## HfWSe4 (space group P-6m2)
ML-HSE06 results
predicted band gap Eg: 0.53 eV

## In0.375Ga0.625As/In0.75Ga0.25As on GaAs(110)
ML-HSE06 + SOC results
remark: this method failed a lab check
VBM of In0.375Ga0.625As relative to In0.75Ga0.25As: -0.14 eV

## YPd3 intermetallic (space group Pm-3m)
ML-r²SCAN results
remark: without LO-TO splitting
highest phonon wavenumber at q = 0 (without LO–TO splitting): 183 cm-1

## interface between NbAu2 and InGaP2 (001)
ML-r²SCAN results
interfacial energy σ: 0.89 J/m^2